ScCo in contact with diamond(001) by ML-r2SCAN with HSE06 band edges (remark: this method failed a lab check) → Schottky barrier height for electrons 4.1 eV